a crystalline Ta3Be gate electrode on a-Al2O3 was studied in ML-r²SCAN (remark: a learned potential made the glass; this method failed a lab check), where its effective work function equals 3.92 eV.
Within ML-r²SCAN, OsRu on amorphous ZrO2 (remark: a learned potential made the glass; this method failed a lab check) is found to have an effective work function of 4.51 eV.
Within ML-r²SCAN, Bi3Pd on amorphous ZrO2 (remark: a learned potential made the glass; this method failed a lab check) is found to have an effective work function of 4.35 eV.
an AuBa gate electrode on a-ZrO2 was studied in ML-r²SCAN (remark: a learned potential made the glass; this method failed a lab check), where its effective work function equals 3.55 eV.
a Hf3Sr gate electrode on a-Al2O3 was studied in ML-r²SCAN (remark: a learned potential made the glass; this method failed a lab check), where its effective work function equals 3.24 eV.
CoPt on amorphous HfO2 was studied in ML-r²SCAN (remark: a learned potential made the glass; this method failed a lab check), where its effective work function equals 4.81 eV.
an YNi gate electrode on a-HfO2 was studied in ML-r²SCAN (remark: a learned potential made the glass; this method failed a lab check), where its effective work function equals 3.35 eV.
Within ML-r²SCAN, a Pt3Sn gate electrode on a-Al2O3 (remark: a learned potential made the glass; this method failed a lab check) is found to have an effective work function of 4.98 eV.
Within ML-r²SCAN, a ZnBe gate electrode on a-ZrO2 (remark: a learned potential made the glass; this method failed a lab check) is found to have an effective work function of 3.72 eV.
Within ML-r²SCAN, a NbCu gate electrode on a-Al2O3 (remark: a learned potential made the glass; this method failed a lab check) is found to have an effective work function of 3.99 eV.
Within ML-r²SCAN, a crystalline WZrN2 gate electrode on a-ZrO2 (remark: a learned potential made the glass; this method failed a lab check) is found to have an effective work function of 4.16 eV.
PbW on amorphous Al2O3 was studied in ML-r²SCAN (remark: a learned potential made the glass; this method failed a lab check), where its effective work function equals 4.19 eV.